Properties predicted by machine learning for known or invented materials

## SrMg2AuSi in I4mm
ML-r2SCAN results
ωp: 4.7 eV

## amorphous Ta0.8Zn0.2S2.4–Ga2AsSb interface
ML-r²SCAN with hybrid band edges results
remark: a learned potential made the glass; this method failed a lab check
CBM of Ta0.8Zn0.2S2.4 relative to Ga2AsSb: 1.3 eV

## AgGe2N2NaS2 in P2_1/m, No. 11, (100) surface plane, from the bulk band edges
ML-r²SCAN+rVV10 results
ionisation energy: 4.6 eV

## EuCaZnSe3 in Cmcm
ML-r²SCAN+rVV10 results
hole effective mass mh*: 17 m0

## LaLiO6PrSb in P-1, No. 2
ML-r2SCAN results
bulk modulus B0: 117 GPa

## CuGa4Sc5 in P4/mmm, No. 123
ML-r2SCAN results
G-modulus: 41 GPa

## H4PSi in Pmn2_1, No. 31, (011) surface plane
ML-r²SCAN+rVV10 results
surface formation energy: 0.1 J/m^2

## AlCaLaO6Ti in R3, No. 146, (01-15) surface plane
ML-r2SCAN results
surface formation energy: 1.4 J/m^2

## ML ZrSe3/Ti(10-11)
ML-r²SCAN+rVV10 with HSE06 band edges results
remark: this method failed a lab check
Schottky barrier to the conduction band: 0.1 eV

## O3SSc6Se2 in C2/m, No. 12, S_Se + Se_S antisite pair, charge: 0
ML-r2SCAN results
formation energy of a close antisite pair: -0.1 eV

## V2CuPt2O8 in C2/c
ML-r2SCAN results
electron effective mass m*: 6 m0

## Ta2Ni(110) (I4/mcm)/Tc(0001) (P6_3/mmc) stack
ML-r²SCAN+rVV10 results
remark: this method failed a lab check
work of separation: 5.3 J/m^2

## Sn(100) (I4_1/amd) contact on SrCN2(01-12) (R-3m)
ML-r²SCAN+rVV10 with HSE06 band edges results
remark: this method failed a lab check
Schottky barrier to the conduction band: 2.2 eV

## BaSnO3–Sr0.5Pb0.5HfO3 heterointerface, (001) orientation, at the in-plane lattice constant of SrTiO3
an ML model of a dielectric-dependent hybrid + spin-orbit coupling results
remark: this method failed a lab check
VBM of BaSnO3 relative to Sr0.5Pb0.5HfO3: -1.6 eV

## AgCa8Ir4Ni3O8 in Pm, No. 6
ML-r2SCAN results
ΔHf: -1.8 eV atom⁻¹

## Sb3TaZn2 in Cmc2_1, No. 36
ML-r2SCAN results
isotopically pure average lattice thermal conductivity at 300 K (r2SCAN, BTE): 6 W m⁻¹ K⁻¹